Predictions of a model fitted to DFT for possibly hypothetical materials (not calculations)

At the ML-r²SCAN with HSE06 band edges level, the YZn3/6H-SiC(0001) interface (remark: this method failed a lab check) shows a φBn of 1.00 eV. At the ML-r²SCAN with HSE06 band edges level, HfAl3 on 6H-SiC(000-1) (remark: this method failed a lab check) shows a φBn of 2.10 eV. According to ML-r²SCAN with HSE06 band edges, the RuGa/Si(001) interface (remark: this method failed a lab check) has a φBn of 0.63 eV. At the ML-r²SCAN with HSE06 band edges level, the AuSb2/β-Ga2O3(-201) interface (remark: this method failed a lab check) shows a φBn of 0.86 eV. According to ML-r²SCAN with HSE06 band edges, the Mg2Au/AlGaN2(0001) interface (remark: this method failed a lab check) has a φBn of 1.69 eV. According to ML-r²SCAN with HSE06 band edges, the YB12/InGaP2(110) interface (remark: this method failed a lab check) has a φBn of 0.58 eV. According to ML-r²SCAN with HSE06 band edges, the Ti3Au/β-Ga2O3(-201) interface (remark: this method failed a lab check) has a φBn of -0.32 eV. At the ML-r²SCAN with HSE06 band edges level, ZrRu2 on 4H-SiC(000-1) (remark: this method failed a lab check) shows a φBn of 1.43 eV. At the ML-r²SCAN with HSE06 band edges level, the Pd2Ge/6H-SiC(0001) interface (remark: this method failed a lab check) shows a φBn of 1.30 eV. At the ML-r²SCAN with HSE06 band edges level, YPt2 on 4H-SiC(000-1) (remark: this method failed a lab check) shows a φBn of 1.08 eV. According to ML-r²SCAN with HSE06 band edges, Pd on Ge(111) (remark: this method failed a lab check) has a φBn of 0.65 eV. At the ML-r²SCAN with HSE06 band edges level, the LuSi/AlAs(001) interface (remark: this method failed a lab check) shows a φBn of 0.57 eV.